A fitted model's guesses for possibly hypothetical materials (not simulated directly)

| Formula | Symmetry | Theory | Result |
|---|---|---|---|
| InAlAs (In fraction 0.3125)/MgSe heterostructure, strained to Ge (110) | - | ML-HSE06 + SOC | predicted first layer's gap 1.6 eV |
| Cu$_2$Cr$_3$TiS$_8$ | No. 53 | ML-DFT (r2SCAN) | Poisson ratio 0.32 |
| Rb$_2$Cr$_2$Pb$_2$Cl$_9$F$_3$ | No. 8 | ML-r2SCAN+U+rVV10 shifted to the HSE06 gap | efficiency of an ideal solar cell 0.5 μm thick by direct absorption 0 % |
| Ca$_2$YCo$_6$Zn$_9$ | No. 191 | ML-DFT (r2SCAN) | lowest plasma frequency 2.9 eV |